Neural-network predictions for real and hypothetical materials

formula & symmetry & functional & remark & highest Γ-point phonon frequency [cm⁻¹] \\
\hline
Ga$_{2}$InO$_{6}$W & C2/c & ML-r2SCAN+U & without LO-TO splitting & 761 \\